Estimated by a model fitted to DFT

crystal	theory	work of separation (WoS) [J m-2]
Sr2Si (010) [Pnma] on a SrAs (10-10) [P-62m] substrate	estimated r2SCAN+rVV10	1.12
ZnSnAs2 (100) [I-42d] on a PrOCl (001) [P4/nmm] substrate	estimated r2SCAN+rVV10	0.46